A fitted model's guesses for possibly hypothetical materials (not calculations).

Compound	Functional	Remark	Interfacial work of separation [J m⁻²]
tetragonal Zr3GeO8(101) on top of rock-salt HoS(100)	ML-r2SCAN+rVV10	this method failed a lab check	2.10